VAuSI in Pmc2₁
functional: ML-HSEsol
static permittivity: 9.6

GaSb₀.₈₇₅As₀.₁₂₅/In₀.₅₆₂₅Al₀.₄₃₇₅As₀.₅Sb₀.₅ heterojunction (substrate: In₀.₈₇₅Al₀.₁₂₅As(001))
functional: ML-HSE06 + SOC
remark: this method failed a lab check
electron barrier from the first layer into the second: 0.01 eV

C6H12PON3 in R3m
functional: ML-r2SCAN+rVV10
energy of formation: -0.22 eV per atom

KPbVO5 in C2/c
functional: ML-r²SCAN
mean electron mass: 0.89 electron masses

LiNb₃Zn₁₈Cr₂ in P3m1
functional: ML-r²SCAN
shear modulus: 61 GPa

Ho₄Zn₄Cu₅Pd₂Pt₃ in P3̄m1
functional: ML-r²SCAN
bulk modulus: 119 GPa

NdSb (100)/rhombohedral Al₂O₃ (011̄2)
functional: ML-r2SCAN+rVV10 with HSE06 band edges
remark: this method failed a lab check; 4f levels left out
electron barrier: 3.67 eV

1L GaS on an Al (110) electrode
functional: ML-r2SCAN+rVV10
unrelaxed work of separation: 0.32 J/m²

Ra₂NdTaO₆ in P2₁/c
functional: ML-r²SCAN
static permittivity: 41.1

SrY2O4 in Pnma, at 300 K
functional: ML-r²SCAN
isotopically pure lattice thermal conductivity: 4.3 W/(m K)

amorphous Al66Mo25Y9 oxide
functional: ML-r2SCAN+rVV10
remark: a learned potential made the glass
formation energy: -2.99 eV/atom

BaGe2Se5 in P1, neutral Se vacancy, Se-rich
functional: ML-r²SCAN
defect formation energy: 0.90 eV

Ba₂H₉NO₆P₂ in P1̄
functional: ML-r2SCAN+rVV10
mean electron mass: 0.70 electron masses

a-Te₃₅.₈O₄₉.₄N₁₄.₈
functional: ML-HSE06
remark: a learned potential made the glass
predicted gap with tail states: 2.71 eV

SrTiO₃/BiY₀.₅In₀.₅O₃ heterojunction (substrate: K₀.₅Ag₀.₅TaO₃(001))
functional: an ML model of a dielectric-dependent hybrid + SOC
remark: this method failed a lab check
electron barrier from the first layer into the second: 1.06 eV

YRh₂–InAs (001) interface
functional: ML-r2SCAN with HSE06 band edges
remark: this method failed a lab check
electron barrier: -0.58 eV

YMg (111) grown on TaB (001)
functional: ML-r2SCAN+rVV10
remark: this method failed a lab check
work of separation: 3.46 J/m²

CsLuO₂ in I4̄2d
functional: ML-HSE06
predicted band gap: 4.59 eV

Sc6MnZn5 in Immm
functional: ML-r²SCAN
mean linear thermal expansion at 300 K: 13.5 ppm/K

PdBi₃ in C2/c
functional: ML-r²SCAN
predicted band gap: 0.00 eV

a-Si-B-P-O (cation ratio Si:B:P = 48:37:15)
functional: ML-r2SCAN+rVV10
remark: a learned potential made the glass
formation energy: -2.69 eV/atom

Fr₅HI₄ in P4/m
functional: ML-r2SCAN+rVV10, without spin-orbit coupling, averaged at 300 K, over all directions
mean hole mass: 6.1 mₑ

F-43m TiPtGe(100) on I41/amd Mg2NF(001)
functional: ML-r2SCAN+rVV10 with HSE06 band edges
valence offset (film less substrate): 1.92 eV

Ti₂B₂S₇ in P2₁/m
functional: ML-HSE06
remark: without LO-TO splitting
top optical phonon: 835 cm⁻¹